{"compound": "HfBaSb2Se2S", "space_group": "P-4", "method": "ML-r²SCAN+rVV10", "predicted E_gap [eV]": 0.00}
{"compound": "Al2InSi3Ni6", "space_group": "Pm", "method": "ML-r2SCAN", "predicted E_gap [eV]": 0.00}